# Predictions of a model fitted to DFT for possibly hypothetical materials (not calculations)

compound & theory & remark & Schottky barrier height for electrons [eV] \\
\hline
tetragonal HfGeO4(001) contacted by hexagonal TaB2(0001) & ML-r²SCAN+rVV10 with HSE06 band edges & this method failed a lab check & 1.58 \\